formula; symmetry; functional; formation energy [eV/atom]
Li6ScSb2As; Pm; ML-r²SCAN; -0.85